Estimates for ideal, clean interfaces

- BaF$_2$(110) with an YbIn(110) overlayer: ML-estimated r2SCAN+rVV10 (remark: this method failed a lab check: work of separation) work of separation 0.8 J/m²
- LaN(100) with an InP(100) overlayer: ML-estimated r2SCAN+rVV10 work of separation 1.24 J/m²
- ZrSi$_2$(021) with a PtGe$_2$(010) overlayer: ML-estimated r2SCAN+rVV10 work of separation 1.97 J/m²
- NaI(100) with a BaGeO$_3$(001) overlayer: ML-estimated r2SCAN+rVV10 work of separation 0.48 J/m²
- HoRh(110) with a Ni$_3$Sn$_4$(001) overlayer: ML-estimated r2SCAN+rVV10 work of separation 2.5 J/m²
- ZnSb$_2$O$_6$(100) with a MgAg(100) overlayer: ML-estimated r2SCAN+rVV10 (remark: this method failed a lab check: work of separation) work of separation 3.14 J/m²
- TmAu(100) with a Nb$_5$N$_6$(10$\bar{1}$0) overlayer: ML-estimated r2SCAN+rVV10 work of separation 4.15 J/m²
- AlGaN$_2$(010) [wurtzite (10-10)] with a NiSb(10$\bar{1}$0) overlayer: ML-estimated r2SCAN+rVV10 (remark: this method failed a lab check: work of separation) work of separation 1.21 J/m²
- ZrW$_2$(110) with a Nb$_3$Sn(110) overlayer: ML-estimated r2SCAN+rVV10 work of separation 6.75 J/m²
- CoPt(100) with a HfC(100) overlayer: ML-estimated r2SCAN+rVV10 work of separation 2.9 J/m²
- PdTe$_2$(0001) with a NbPd$_3$(101) overlayer: ML-estimated r2SCAN+rVV10 work of separation 2.92 J/m²
- Mg(0001) with a MgB$_2$(10$\bar{1}$1) overlayer: ML-estimated r2SCAN+rVV10 work of separation 1.61 J/m²
- Ir$_3$Ge$_7$(110) with a NbB$_2$(10$\bar{1}$1) overlayer: ML-estimated r2SCAN+rVV10 work of separation 2.39 J/m²
- K$_2$PdCl$_6$(111) with a hexagonal MoTe$_2$(0001) overlayer: ML-estimated r2SCAN+rVV10 work of separation 0.32 J/m²
- Pa-3 PdSb2(100) on Fm-3m Al(100): ML-estimated r2SCAN+rVV10 work of separation 1.29 J/m²
- Ba$_2$ZnN$_2$(001) with a TaS$_2$(0001) overlayer: ML-estimated r2SCAN+rVV10 (remark: this method failed a lab check: work of separation) work of separation 1.2 J/m²
- Mo$_2$C(010) with a Ni(110) overlayer: ML-estimated r2SCAN+rVV10 work of separation 4.25 J/m²
- Fddd TiSi2(010) on R-3 In6WO12(0001): ML-estimated r2SCAN+rVV10 (remark: this method failed a lab check: work of separation) work of separation 1.51 J/m²
- SrHg(111) with a Ti$_3$AlN(111) overlayer: ML-estimated r2SCAN+rVV10 work of separation 2.18 J/m²
- Sr$_3$P$_2$O$_8$(0001) with a ScPt(110) overlayer: ML-estimated r2SCAN+rVV10 (remark: this method failed a lab check: work of separation) work of separation 1.2 J/m²
- Hf-terminated HfB$_2$(0001)–Zn(0001) interface: ML-estimated r2SCAN+rVV10 (remark: this method has passed no lab check, and failed one on pairs that react) work of separation 3.13 J/m²
- Ba$_2$ZrS$_4$(001) with a SiO$_2$(110) (I$\bar{4}$2d) overlayer: ML-estimated r2SCAN+rVV10 work of separation 1.84 J/m²
- Xe(110) with an As$_2$Se$_3$(010) overlayer: ML-estimated r2SCAN+rVV10 work of separation 0.16 J/m²
- Mo(110) with a Hf$_2$Si(001) overlayer: ML-estimated r2SCAN+rVV10 work of separation 4.63 J/m²
- TiAl$_3$(112) with a Lu(10$\bar{1}$0) overlayer: ML-estimated r2SCAN+rVV10 work of separation 2.77 J/m²
- Im-3m V(111) on Fm-3m Cu(100): ML-estimated r2SCAN+rVV10 work of separation 3.64 J/m²
- rhombohedral LaAlO$_3$(10$\bar{1}$1) with a TiH$_2$(101) overlayer: ML-estimated r2SCAN+rVV10 (remark: this method failed a lab check: work of separation) work of separation 0.87 J/m²
- FeF$_2$(101) with an InP(100) overlayer: ML-estimated r2SCAN+rVV10 work of separation 0.6 J/m²
- SrWO$_4$(001) with a PtIn$_2$(111) overlayer: ML-estimated r2SCAN+rVV10 (remark: this method failed a lab check: work of separation) work of separation 0.49 J/m²
- PbF$_4$(001) with a NaBr(100) overlayer: ML-estimated r2SCAN+rVV10 work of separation 0.45 J/m²
- LaRu$_2$(100) with an YGe(001) overlayer: ML-estimated r2SCAN+rVV10 work of separation 2.44 J/m²
- ZrGeO$_4$(112) with a TlI(001) overlayer: ML-estimated r2SCAN+rVV10 work of separation 0.63 J/m²